Approximate values: calculated results with some random noise added.

Question: For the Sb-for-Si substitution in layer 2 of a-Ti₀.₅₀Si₀.₅₀/Si interface sample 14 (site 3, NN: 2 Ti + 4 Si), what is the dopant segregation energy referenced to the bulk in approximate r²SCAN (VASP, relaxed, force limit: 0.01, spin orbit: False)? Answer: -1.2 eV.
For the dopant segregation energy referenced to the bulk of As for Si in plane 1 (site 2, with 2 Mo and 3 Si as neighbours) at a contact of amorphous Mo0.33Si0.67 on Si, sample 1, approximate HSE06 + spin-orbit coupling yields about -0.56 eV.
The entry for B_Si at the a-Ti₀.₅₀Si₀.₅₀/Si contact (plane 2, site 1, 4 Si neighbours, sample 14) records the approximate r²SCAN (Ansatz, on VASP's structure, k points: 4) dopant segregation energy referenced to the bulk as -0.8 eV.
The approximate r²SCAN (VASP, relaxed) number for the dopant segregation energy referenced to the bulk of As for Ge in plane 3 (site 1, with 4 Ge as neighbours) at a contact of amorphous Ti0.50Ge0.50 on Ge, sample 2 is about -0.37 eV.
